ML-r²SCAN gives CaIr₂Sn₂ (P4/nmm, tetragonal) a real permittivity ε′ at 633 nm of -5.6. ML-r²SCAN predicts that Ca₅AuHf₄ (P4/mmm, tetragonal) has a real permittivity ε′ at 633 nm of -6.7.